# Estimates from a network trained on simulations for possibly hypothetical materials (not simulated directly)

According to ML-r2SCAN+rVV10, Pnma SrNbO3(010) on Fd-3m Lu2Ti2O7(100) (remark: this method failed a lab check) has an ideal work of separation (W_sep) of 1.85 J/m2. At the ML-r2SCAN+rVV10 level, hexagonal ZnO(101̄0) covered by antiperovskite Ti₃AlC(111) (remark: this method failed a lab check) shows an ideal work of separation (W_sep) of 3.16 J/m2. At the ML-r2SCAN+rVV10 level, rhombohedral ZnPdF₆(011̄2) covered by tetragonal ZrS(001) (remark: this method failed a lab check) shows an ideal work of separation (W_sep) of 3.42 J/m2. According to ML-r2SCAN+rVV10, Fm-3m NaBr(110) on Fm-3m CaF2(110) (remark: this method failed a lab check) has an ideal work of separation (W_sep) of 0.55 J/m2.